Crystal & Space group & Case & Theory & Ionization energy [eV] \\
\hline
ZnInAl2SiN5 & P21 & (101) surface & ML-r2SCAN & 5.32 \\